Estimated by a model fitted to DFT

Task: estimate the surrogate r2SCAN+rVV10 result for R-3m LiRhO2(0001) on P-4m2 Si3Ge(210) [diamond structure (310)].
Answer: work of separation per unit area 1.2 J m⁻²

Task: estimate the surrogate r2SCAN+rVV10 result for Im3̄m Li(110) on top of I4/mcm Nb₅Si₃(101).
Answer: work of separation per unit area 2 J m⁻²

Task: estimate the surrogate r2SCAN+rVV10 result for P6/mmm HfB₂(101̄1) on top of Fm3̄m NaI(100) (remark: this method failed a lab check: work of separation).
Answer: work of separation per unit area 0.8 J m⁻²

Task: estimate the surrogate r2SCAN+rVV10 result for P6̄2m Yb₃Si₅(101̄1) on top of Fd3̄m MgCu₂(110).
Answer: work of separation per unit area 2.3 J m⁻²

Task: estimate the surrogate r2SCAN+rVV10 result for P6₃/mmc Ti₃SiC₂(0001) on top of P3̄m1 SnS₂(0001) (remark: this method failed a lab check: work of separation).
Answer: work of separation per unit area 3.9 J m⁻²

Task: estimate the surrogate r2SCAN+rVV10 result for P6₃/mmc AuSn(0001) on top of P3̄m1 PtSe₂(0001).
Answer: work of separation per unit area 0.8 J m⁻²

Q: What does surrogate r2SCAN+rVV10 give for I4₁md TaP(101) on top of P6₃/m Nb₃S₄(101̄0)?
A: The work of separation per unit area is 1.8 J m⁻².

Task: estimate the surrogate r2SCAN+rVV10 result for I4/mmm Pt₂Si(101) on top of Fm3̄m NdS(100).
Answer: work of separation per unit area 2 J m⁻²

Q: What does surrogate r2SCAN+rVV10 give for Fm-3m TaN(100) on Pm-3n W(100)?
A: The work of separation per unit area is 4.7 J m⁻².

Task: estimate the surrogate r2SCAN+rVV10 result for P6₃/mmc Ti(101̄1) on top of P6/mmm NdGa₂(101̄1).
Answer: work of separation per unit area 3.2 J m⁻²

Task: estimate the surrogate r2SCAN+rVV10 result for I4/m Nb4N5(001) on I-42m V3S(110).
Answer: work of separation per unit area 2.4 J m⁻²

Q: What does surrogate r2SCAN+rVV10 give for Fm3̄m Co₂FeAl(111) on top of P3̄m1 Nd₂O₂S(0001) (remark: this method failed a lab check: work of separation)?
A: The work of separation per unit area is 2.3 J m⁻².

Q: What does surrogate r2SCAN+rVV10 give for Pnma SrNbO₃(010) on top of F4̄3m TiCoSb(100) (remark: this method failed a lab check: work of separation)?
A: The work of separation per unit area is 2.2 J m⁻².

Q: What does surrogate r2SCAN+rVV10 give for I4₁/amd MoB(001) on top of P6₃/mmc PtSn(101̄0)?
A: The work of separation per unit area is 2 J m⁻².

Q: What does surrogate r2SCAN+rVV10 give for Cmc2₁ Ge₂ON₂(110) on top of P2/c Lu₂WO₆(100)?
A: The work of separation per unit area is 1.6 J m⁻².

Task: estimate the surrogate r2SCAN+rVV10 result for I4/mcm Nb₅Si₃(110) on top of F4̄3m TaRuSb(110) (remark: this method failed a lab check: work of separation).
Answer: work of separation per unit area 3.3 J m⁻²

Q: What does surrogate r2SCAN+rVV10 give for C2/m Ga2O3(100) on Fm-3m RbCl(100)?
A: The work of separation per unit area is 0.3 J m⁻².

Q: What does surrogate r2SCAN+rVV10 give for Pm3̄m TmIn₃(100) on top of Cmcm VB(010)?
A: The work of separation per unit area is 3.2 J m⁻².

Task: estimate the surrogate r2SCAN+rVV10 result for I4/mcm Pt3Ge(101) on Pm-3m BaMoO3(100).
Answer: work of separation per unit area 1.8 J m⁻²

Q: What does surrogate r2SCAN+rVV10 give for Ni(111) bonded to TiC(001) (remark: this method has passed no lab check, and failed one on pairs that react)?
A: The interface separation energy is 3.4 J m⁻².

Q: What does surrogate r2SCAN+rVV10 give for I4/mmm In(101) on top of Pm3̄m ZrRu(110)?
A: The work of separation per unit area is 2.5 J m⁻².

Task: estimate the surrogate r2SCAN+rVV10 result for Fm-3m TiC(100) on R-3c TeO3(12-32) (remark: this method failed a lab check: work of separation).
Answer: work of separation per unit area 2.7 J m⁻²

Task: estimate the surrogate r2SCAN+rVV10 result for Im3̄m Mo(100) on top of Pnma CoB(110).
Answer: work of separation per unit area 5.4 J m⁻²

Q: What does surrogate r2SCAN+rVV10 give for Pm3̄m TiRu(110) on top of Cc Ga₂Se₃(010) (remark: this method failed a lab check: work of separation)?
A: The work of separation per unit area is 2.3 J m⁻².

Task: estimate the surrogate r2SCAN+rVV10 result for R3̄c NdAlO₃(112̄0) on top of Fddd Sc₂Se₃(001).
Answer: work of separation per unit area 1.1 J m⁻²

Q: What does surrogate r2SCAN+rVV10 give for Fd3̄m ScNi₂(111) on top of Im3̄m V(110)?
A: The work of separation per unit area is 5.1 J m⁻².

Q: What does surrogate r2SCAN+rVV10 give for Im3̄m Na(110) on top of Pnma PtGe(011)?
A: The work of separation per unit area is 1.5 J m⁻².

Q: What does surrogate r2SCAN+rVV10 give for P4/mmm NbIr(100) on top of Fm3̄m TiN(100)?
A: The work of separation per unit area is 3.3 J m⁻².

Q: What does surrogate r2SCAN+rVV10 give for Pm3̄m TmMg(110) on top of P2₁3 FeSi(110) (remark: this method failed a lab check: work of separation)?
A: The work of separation per unit area is 3.4 J m⁻².

Q: What does surrogate r2SCAN+rVV10 give for Ni(111) on Cu2O(111) (cuprite structure) (remark: this method failed a lab check: a work of adhesion's change between two substrates)?
A: The interface separation energy is 2.4 J m⁻².

Task: estimate the surrogate r2SCAN+rVV10 result for Cmcm ZrSi₂(010) on top of R3̄m CaCN₂(011̄2) (remark: this method failed a lab check: work of separation).
Answer: work of separation per unit area 1.5 J m⁻²

Task: estimate the surrogate r2SCAN+rVV10 result for Pnma Cr₃C₂(001) on top of R3̄m Sr₃P₂O₈(011̄2) (remark: this method failed a lab check: work of separation).
Answer: work of separation per unit area 1.3 J m⁻²